Estimates from a network trained on simulations for possibly hypothetical materials (not calculations)

With ML-r²SCAN+rVV10, we obtain for SiGe(110) deposited on Ge(110), coincidence cell 2 (remark: this method failed a lab check) an ideal work of separation (W_sep) of 2.78 J m-2.
With ML-r2SCAN meta-GGA, we obtain for La3Tb [I4/mmm] (remark: without LO-TO splitting) a highest Γ-point phonon frequency of 113 1/cm.
With ML-r2SCAN meta-GGA, we obtain for Mg2Au on AlAs(110) an interface energy E_int of 0.63 J m-2.
With ML-r2SCAN meta-GGA, we obtain for the (100) facet of TeO3 [Fd-3m, #227] an ionization potential of 7.86 eV.